| Compound | Symmetry | Theory | Interband part of Im ε(ω) at a photon energy of 3 eV |
|---|---|---|---|
| Ir3 La12 S6 Sb1 Te2 | P4/mmm, no. 123 | ML-r2SCAN+rVV10 | 9 |